Formula  Symmetry  Method  DOS at the Fermi level [per eV per atom]
CaZnRu2  Cmcm  ML-r²SCAN  0.525
Sr$_{4}$Eu$_{2}$TiSbI$_{2}$O$_{14}$  #2  ML-r2SCAN+U  0.419